Estimated by a model fitted to DFT

Crystal; Symmetry; System; Functional; Remark; Result
Ag; Fm-3m; Pd substituting Ag and migrating via a Ag vacancy, fcc; surrogate r2SCAN; -; rate-limiting migration barrier 0.73 eV
theta-Al2O3; C2/m; P_O substitution paired with Ti on the Al site; ML-HSE06; shallow levels aren't counted; +4/+2 level relative to the VBM 0.84 eV
β-Si3N4; P63/m; La substituting for Si immediately neighbouring substitutional S on the N site; estimated HSE06; -; pair binding energy (La_Si(+1) + S_N(+1) → La_Si–S_N(+2)) 0.53 eV
zincblende SiGe; No. 216; complex formed by interstitial vanadium and Au on the Ge site, chemically ordered alloy; ML-estimated HSE06; -; E_b (positive means attraction) for neutral defects 1.95 eV
hafnon, HfSiO4; -; Na_Hf-Mn_i complex; ML-estimated HSE06; shallow levels aren't counted; energy of the +2/+1 transition above the valence band top 1.35 eV
HfO2; Pca21; interstitial F atom immediately neighbouring a single C atom replacing O; ML-HSE06; -; binding energy with the Fermi level at the host's own trapped hole's level -1.82 eV
α-quartz SiO2; -; carbon atom occupying an oxygen site next to substitutional phosphorus on the oxygen sublattice; estimated HSE06; shallow levels aren't counted; transition level below conduction band (+1/0) 4.25 eV
bixbyite In2O3; -; nearest-neighbour configuration of substitutional Si on the O site and the Li_i defect; estimated HSE06; -; fixed-charge binding energy (q = 0) 0.58 eV
2H-WSe2; -; C_Se-Li_W complex; ML-predicted HSE06; shallow levels aren't counted; transition level above valence band (-1/-2) 1.04 eV
TiO2; P42/mnm; migration of interstitial tungsten, rutile, charge +2; surrogate HSE06; -; energy barrier for diffusion (excluding formation) 2.02 eV
bixbyite Y2O3; -; interstitial N atom, q = +1; ML-HSE06; -; long-range migration barrier 1.83 eV
4H-SiC; P63mc; vanadium (V, which isn't a vacancy) on Si's site next to interstitial vanadium (V, which isn't a vacancy); ML-estimated HSE06; -; association energy for n-type limit, EF = Ec (isolated defects minus complex) 1.27 eV
wurtzite GaN; -; substitutional sodium on the gallium sublattice next to interstitial beryllium; ML-predicted HSE06; shallow levels aren't counted; +1/0 level relative to the VBM 0.41 eV
monoclinic ZrO2; -; Ga_O-Sn_Zr pair; ML-estimated HSE06; -; binding energy for all-neutral constituents 0.96 eV
Co; P63/mmc; substitutional Cd on the Co sublattice diffusing with a Co vacancy, hcp; ML-predicted r2SCAN; -; rate-limiting migration barrier 0.96 eV
alpha-CaF2; -; complex of boron replacing a calcium atom and a boron atom occupying a calcium site; estimated HSE06; shallow levels aren't counted; location of ε(-1/-2) above the valence band edge 7.99 eV
cubic Sc2O3; Ia-3; Sb_Sc-Ni_i complex; estimated HSE06; shallow levels aren't counted; ε(0/-2) above the valence band maximum 4.92 eV
zinc-blende InP; F-43m; nearest-neighbor pair of calcium substituting for indium and boron on the indium site; ML-HSE06; -; neutral-state association energy 0.18 eV
HfZrO4; Pc; B occupying one Zr site and the Sc_Hf substitutional defect on neighbouring sites, an ordered alloy; estimated HSE06; -; binding energy for B_Zr(-2) + Sc_Hf(-1) → B_Zr–Sc_Hf(-3) -0.12 eV
cubic BAs; F-43m; N occupying one As site adjacent to a single Cl interstitial; estimated HSE06; -; charge-conserving binding energy for N_As(0) + Cl_i(-1) → N_As–Cl_i(-1) 1.37 eV
germanium; -; complex of a Be interstitial and a Li_i interstitial; surrogate HSE06; -; reaction energy gain for Be_i(0) + Li_i(+1) → Be_i–Li_i(+1) 0.51 eV
β-Ga2O3; -; first-neighbour pair formed by N at an interstitial site and the H interstitial; ML-estimated HSE06; shallow levels aren't counted; thermodynamic charge transition level (+2/0) from the valence band 1.87 eV
zinc-blende GaAs; F-43m; nearest-neighbor pair of a Ni atom occupying a Ga site and substitutional Ca on the Ga sublattice; ML-HSE06; shallow levels aren't counted; transition level for -1/-2 relative to the VBM 0.48 eV
wurtzite AlN; -; Fe-on-Al substitution in the first coordination shell of a single S atom replacing N; ML-predicted HSE06; shallow levels aren't counted; ε(0/-1) − E_V 5.57 eV
zinc-blende AlAs; F-43m; single Te atom replacing As directly beside Re on the Al sublattice; ML-HSE06; -; reaction energy gain for Re_Al(-1) + Te_As(+1) → Re_Al–Te_As(0) 0.76 eV
zincite (ZnO); -; first-neighbour pair formed by C on the O sublattice and substitutional Sr on the Zn site; ML-HSE06; shallow levels aren't counted; transition level above valence band (+5/+4) 0.17 eV
Y3Al5O12; -; interstitial S atoms with charge +2, garnet; ML-estimated r2SCAN; -; energy barrier for diffusion (excluding formation) 1.19 eV
zinc-blende CdTe; -; H atom at an interstitial site beside an extra, interstitial C atom; ML-HSE06; -; binding energy (positive if they attract) (between neutral defects) 1.01 eV
InGaZnO4; P2/m; 1NN complex of one O atom in an interstitial position with Lu at a site normally held by Zn, an ordered alloy; estimated HSE06; -; complex binding energy for total charge +2 -0.24 eV
cuprite Cu2O; -; P occupying one O site immediately neighbouring a single Be atom replacing Cu; surrogate HSE06; shallow levels aren't counted; +1/0 thermodynamic level (from VBM) 0.21 eV
ZrSiO4; I41/amd; Br migration by the interstitial mechanism, zircon-type, charge -1; ML-predicted r2SCAN; -; rate-limiting migration barrier 0.16 eV
rutile SnO2; -; extra C atom between lattice sites and substitutional N on the O site side by side; ML-estimated HSE06; shallow levels aren't counted; (+3/+1) level measured from the valence band maximum 2.11 eV